The S vacancy in Al₁₁NS₁₅ (P1) was studied in ML-r²SCAN with HSE06 band edges (remark: further charges may be stable), where its transition level above valence band (+1/0) equals 1.81 eV.

Ga incorporated on the Se sublattice in MoSSe (P-3m1) was studied in ML-DD-RSH-CAM (remark: further charges may be stable), where its transition level above valence band (+1/0) equals 0.01 eV.